Surrogate-model predictions

We ran estimated HSE06 on a Cr_i interstitial beside lutetium at a hafnium site in HfO2 [Pca21] (remark: shallow levels aren't counted) and found that its E_C − ε(-2/-3) is 0.58 eV.
We ran estimated HSE06 on boron at a zirconium site paired with tungsten replacing a zirconium atom in monoclinic ZrO2 [P21/c] (remark: shallow levels aren't counted) and found that its ε(+1/0) measured down from the conduction band edge is 1.9 eV.
When a complex of Ga in place of one As atom and a Co interstitial in zinc-blende GaAs is calculated with surrogate HSE06 (remark: shallow levels aren't counted), the CBM-referenced depth of ε(0/-1) is 0.87 eV.